# Approximate values from a learned model for real and hypothetical materials (not calculations)

monoclinic Mo$_3$Gd$_2$Si$_4$ in #14; ML-r2SCAN; single-crystal elastic constant C11 301 GPa
YCr2Ga2B in P4/mmm; ML-r2SCAN; single-crystal elastic constant C11 242 GPa
rhombohedral BiSrBaSbO$_6$ in #146; ML-r2SCAN; single-crystal elastic constant C11 221 GPa
triclinic WAl$_2$Zr$_7$C$_9$ in #1; ML-r2SCAN; single-crystal elastic constant C11 436 GPa
triclinic Zn$_3$Ti$_3$Zr$_3$Rb$_3$Sb$_8$ in #2; ML-r2SCAN; single-crystal elastic constant C11 74 GPa
rhombohedral AlNb$_3$P$_6$O$_{24}$ in #146; ML-r²SCAN+U; single-crystal elastic constant C11 138 GPa
KMn(CN)3 in P21; ML-r2SCAN; single-crystal elastic constant C11 50 GPa
orthorhombic ZnTl$_2$KF$_5$ in #71; ML-r2SCAN; single-crystal elastic constant C11 73 GPa
tetragonal InCo$_3$Sb$_2$Ir$_6$ in #139; ML-r2SCAN; single-crystal elastic constant C11 350 GPa
tetragonal Ga$_8$IrPd$_2$ in #123; ML-r2SCAN; single-crystal elastic constant C11 165 GPa
cubic Pd$_{12}$Sc$_7$Ca$_{21}$ in #229; ML-r2SCAN; single-crystal elastic constant C11 61 GPa
monoclinic AgPd$_2$Sc$_8$ in #12; ML-r2SCAN; single-crystal elastic constant C11 116 GPa
Ta3Ga3Co3Cu2Se in P21/m; ML-r2SCAN; single-crystal elastic constant C11 255 GPa
tetragonal PdTiBa in #129; ML-r2SCAN; single-crystal elastic constant C11 67 GPa
orthorhombic TiYNaO$_4$ in #57; ML-r2SCAN; single-crystal elastic constant C11 211 GPa
rhombohedral ordered InSe$_{0.75}$S$_{0.25}$ in #160; ML-r²SCAN+rVV10 and r²SCAN; single-crystal elastic constant C11 67 GPa
orthorhombic PtCe$_2$Sr in #63; ML-r2SCAN; single-crystal elastic constant C11 57 GPa
tetragonal CuNi$_9$Cr$_2$ in #123; ML-r2SCAN; single-crystal elastic constant C11 271 GPa
La4Al6AgPt in P63/mmc; ML-r2SCAN; single-crystal elastic constant C11 129 GPa
orthorhombic Ga$_6$In$_2$Ca$_5$ in #66; ML-r²SCAN+rVV10; single-crystal elastic constant C11 87 GPa
tetragonal Sn$_2$ZnBeSb$_4$ in #82; ML-r²SCAN+rVV10; single-crystal elastic constant C11 80 GPa
orthorhombic Ga$_5$MgBa$_6$ in #65; ML-r2SCAN; single-crystal elastic constant C11 49 GPa
monoclinic ordered HfGe$_{0.125}$Si$_{0.875}$ in #6; ML-r2SCAN; single-crystal elastic constant C11 287 GPa
orthorhombic Ag$_2$Cu$_6$Y$_9$Ca$_3$ in #42; ML-r2SCAN; single-crystal elastic constant C11 80 GPa